Surrogate-model predictions

- 4H-SiC, pair made of a substitutional oxygen impurity at the carbon site and a substitutional antimony impurity at the silicon site: surrogate HSE06 (remark: shallow levels aren't counted) (2+/+) defect level above the top of the valence band 0.92 eV
- α-quartz GeO2 (P3121), Sn on Ge's site next to Te on O's site: surrogate HSE06 (remark: shallow levels aren't counted) (2+/+) defect level above the top of the valence band 1.32 eV
- baddeleyite-type HfO2, pair made of a substitutional bromine impurity at the oxygen site and a substitutional manganese impurity at the hafnium site: estimated HSE06 (remark: shallow levels aren't counted) (0/-) defect level above the top of the valence band 2.66 eV
- bixbyite Sc2O3, pair made of a substitutional gallium impurity at the scandium site and a substitutional tungsten impurity at the scandium site: ML-HSE06 (remark: shallow levels aren't counted) (3+/2+) defect level above the top of the valence band 2.44 eV
- β-Si3N4, pair made of a substitutional carbon impurity at the nitrogen site and interstitial sodium: ML-predicted HSE06 (remark: shallow levels aren't counted) (0/2-) defect level above the top of the valence band 5.39 eV
- GaN, pair made of a nitrogen vacancy and interstitial carbon: surrogate HSE06 (remark: shallow levels aren't counted) (3+/2+) defect level above the top of the valence band 0.48 eV
- ZnSe, pair made of a substitutional carbon impurity at the zinc site and a selenium vacancy: ML-predicted HSE06 (remark: shallow levels aren't counted) (0/2-) defect level above the top of the valence band 2.19 eV
- zircon (ZrSiO4), pair made of a substitutional silver impurity at the silicon site and a substitutional boron impurity at the zirconium site: ML-predicted HSE06 (remark: shallow levels aren't counted) (-/2-) defect level above the top of the valence band 1.88 eV
- HfZrO4 (Pc, No. 7), pair made of a substitutional boron impurity at the zirconium site and a substitutional fluorine impurity at the oxygen site, modeled as an ordered alloy: ML-predicted HSE06 (remark: shallow levels aren't counted) (0/2-) defect level above the top of the valence band 5.13 eV
- rhombohedral perovskite LaAlO3, pair made of a substitutional tin impurity at the lanthanum site and an oxygen vacancy: ML-predicted HSE06 (remark: shallow levels aren't counted) (0/-) defect level above the top of the valence band 4.09 eV
- AlN, pair made of a substitutional manganese impurity at the aluminum site and interstitial lithium: estimated HSE06 (remark: shallow levels aren't counted) (+/0) defect level above the top of the valence band 1.65 eV
- Ge, cobalt-vacancy complex: surrogate HSE06 (remark: shallow levels aren't counted) (2-/3-) defect level above the top of the valence band 0.71 eV